Approximate values from a learned model for real and hypothetical materials (not first-principles results).

hexagonal Ca3AlAs3 (No. 176), temperature: 300 K
functional: ML-r²SCAN
heat capacity weighted anharmonic linewidth percent of frequency: 1.6

monoclinic Y2Hf2N3 (No. 12)
functional: ML-r²SCAN
interband ε2 (1 eV): 24